Output of a DFT surrogate for possibly hypothetical materials (not calculations):

With ML-hybrid DFT (HSE06), we obtain for melt-quenched amorphous SiTaON (34.1 at.% Si, 3 at.% Ta, 37.8 at.% O and 25.2 at.% N) (remark: a learned potential made the glass) a predicted energy gap including band tails of 3.47 eV.
With ML-DFT (r2SCAN), we obtain for Eu4SrO5 [I4/m] a bulk resistivity at room temperature of 31.1 μΩ cm.
With ML-DFT (r2SCAN), we obtain for O in Ni at 550 K a grain boundary segregation free energy of -1.32 eV.
With ML-hybrid DFT (HSE06), we obtain for Tl2FeCl3F [P2] an ε_inf of 3.81.
Calculations on the Si3Ge/a-Dy0.6Al0.4O1.5 interface with ML-r2SCAN with hybrid band edges (remark: a learned potential made the glass; this method failed a lab check; 4f levels left out) yield a conduction band offset of Dy0.6Al0.4O1.5 with respect to Si3Ge of 2.05 eV.
With ML-DFT (r2SCAN), we obtain for La2BN3 [Cmcm] a predicted band gap of 0.79 eV.
With ML-DFT (r2SCAN), we obtain for In in Cu at 900 K a grain boundary segregation free energy of -0.54 eV.
Calculations on B replacing K in W2ScKO8 [P-3m1] with ML-r2SCAN with HSE06 band edges (remark: further charges may be stable) yield a (0/−1) thermodynamic transition level above the valence band edge of 5.01 eV.